Rough figures, taken from calculations and perturbed at random.

As for a bilayer with WTeSe on top of WS2, the electron barrier from the lower sheet into the upper with approximate r²SCAN+rVV10 with HSE06 band edges comes out at -0.01 eV.
The partition energy (inside Ge less inside Si0.25Ge0.75) obtained with approximate HSE for Tl in place of Ge or Si at the interface of Ge on Si0.25Ge0.75(001) (1.59×10¹⁴ per cm²) (remark: the alloy is an ordered stand-in) is about -0.07 eV.
For the complex formed by a N substitutional and O in an interstitial position in diamond cubic silicon (No. 227), we find the approximate HSE binding energy (positive if they attract) (between neutral defects) to be 0.84 eV.
The approximate r²SCAN data give the top of the highest hop in which the guest moves for vacancy-mediated Si diffusion on the Zn sublattice in zinc-blende ZnSe (charge state 0) as 2.11 eV.
The table lists the approximate r²SCAN+rVV10 with HSE06 band edges conduction offset (film less substrate) for a film of I4mm BaSrTi2O6 (100) [perovskite (110)] on F-43m BeTe (110) as about -2.98 eV.
We report the approximate r²SCAN binding energy (positive if they attract) (F_i(+1) + O_i(0) → F_i–O_i(+1)) for the complex formed by F in an interstitial position and O in an interstitial position in zinc-blende Si0.5Ge0.5 (alloy in an ordered configuration) (remark: F_i(+1) can rearrange into a lower defect; F_i can rearrange into a lower defect) as 0.4 eV.
Estimated transition level above valence band (0/-2) for the complex formed by Ge-site Al and O-site F in α-quartz germanium dioxide (No. 152) (remark: Al_Ge–F_O(-2) is lower with its parts further apart) (approximate HSE): 5.84 eV.
Approximate r²SCAN (VASP, cutoff ev: 450, mesh ang: 32) predicts the segregation energy per defect for a Σ11(113) grain boundary in cobalt with sulfur replacing the host atom at the most spacious site to be -0.50 eV.
Method: approximate r²SCAN+rVV10 with HSE06 band edges; property: electron barrier from the lower sheet into the upper; structure: a bilayer with LaOBr on top of AlOCl; value: -1.03 eV.
Approximate HSE puts the binding energy (positive if they attract) (Mn_Ga(-1) + O_N(+1) → Mn_Ga–O_N(0)) for the complex formed by Ga-site Mn and N-site O in alpha-gallium nitride at about 0.62 eV.
Q: What is the approximate r²SCAN transition level above valence band (+2/+1) for the complex formed by O-site N and a vacant O site in zircon-type ZrSiO4 (remark: N_O–v_O(+1) has rearranged away from the named sites)? A: 0.82 eV.
According to approximate HSE, the transition level above valence band (+1/0) for Li on Ga's site next to Zn on Ga's site in wurtzite GaN (P63mc) (remark: the host may rearrange around Li_Ga–Zn_Ga(+1); a lower state of Li_Ga–Zn_Ga(+1) may be missing; the host may rearrange around Li_Ga–Zn_Ga(0)) equals 0.63 eV.
[approximate r²SCAN (VASP, on a learned potential's structure, cutoff ev: 450, mesh ang: 32, semicore: True)] The segregation energy per defect for a (11-24) grain boundary in ruthenium with sulfur occupying interstitial position 2 is about -1.63 eV.
As for the complex formed by S-site Cl and H in an interstitial position in tungstenite (tungsten disulfide) (No. 194), the transition level below conduction band (0/-1) with approximate HSE comes out at 0.2 eV.
Question: For Mo0.75W0.25Te2 on MoSeTe, what is the electron barrier from the lower sheet into the upper in approximate r²SCAN+rVV10 with HSE06 band edges? Answer: about 0.2 eV.
Modelling wide sample 5 of the Si/amorphous Ti0.50Si0.50 junction with Si replaced by As at site 11 of the film (coordination shell of 4 Ti and 3 Si) with approximate r²SCAN (Ansatz, on VASP's structure, k points: 3), one finds that the shift of the electron barrier is 0.12 eV.
With the approximate r²SCAN functional, the binding energy (positive if they attract) (Mg_In(-1) + Sn_In(+1) → Mg_In–Sn_In(0)) for the complex formed by In-site Mg and In-site Sn in bixbyite indium oxide works out to 0.5 eV.
